ML estimates for possibly hypothetical materials:

ML BiOCl on a Mo(111) electrode; ML-r²SCAN+rVV10 with HSE06 band edges (remark: this method failed a lab check); barrier height ΦBn -0.55 eV
W2MgB2 (space group P4/mbm, #127), neutral W vacancy (VW), in the tungsten-rich limit; ML-r2SCAN; defect formation enthalpy ΔHf 2.74 eV
Au(111)/TaSi2(11−21); ML-r²SCAN+rVV10 (remark: this method failed a lab check); work of separation (WoS) 2.69 J m-2
Ga0.75In0.25As/Ga0.75Al0.25As heterojunction on a (001) GaAs substrate; ML-HSE06 + spin-orbit coupling (remark: this method failed a lab check); valence band step from Al0.25Ga0.75As to In0.25Ga0.75As 0.25 eV